Estimates from a network trained on simulations for known or invented materials (not first-principles results)

Task: estimate the ML-r²SCAN result for NbMo2 (Fmmm).
Answer: cohesive energy 6.02 eV/atom

Task: estimate the ML-r²SCAN result for HfTi2CdNi3Ag3Rh2 (P63/mcm).
Answer: cohesive energy 4.42 eV/atom

Task: estimate the ML-r²SCAN result for La3IrSi3Sn2 (P-62m).
Answer: cohesive energy 5.11 eV/atom

Q: What does ML-r²SCAN give for Mg6Ag3Zn (P21/m)?
A: The cohesive energy is 2.13 eV/atom.

Q: What does ML-r²SCAN give for TiFeMg2 (P4/mmm)?
A: The cohesive energy is 3.15 eV/atom.

Task: estimate the ML-r²SCAN result for Cu2Cr2AsSbO2 (P4mm).
Answer: cohesive energy 4.05 eV/atom

Task: estimate the ML-r²SCAN result for ScY (C2/m).
Answer: cohesive energy 4.01 eV/atom

Task: estimate the ML-r²SCAN result for La2GaGe (P42/mnm).
Answer: cohesive energy 4.44 eV/atom

Task: estimate the ML-r²SCAN result for Rh2PdGaNbHf5 (Pmmn).
Answer: cohesive energy 6.23 eV/atom

Task: estimate the ML-r²SCAN result for rhodium monohydride (Fm-3m).
Answer: cohesive energy 3.79 eV/atom

Q: What does ML-r2SCAN+rVV10 give for Ga3P4 (C2)?
A: The cohesive energy is 3.65 eV/atom.

Task: estimate the ML-r²SCAN result for AgTi5SiB6 (C2/m).
Answer: cohesive energy 6.10 eV/atom